Learned estimates of DFT results for possibly hypothetical materials (not simulated directly).

Crystal; Symmetry; Method; Estimated band gap [eV]
Y2Ir3PdGe4; P-4m2, no. 115; ML-DFT (r2SCAN); 0.00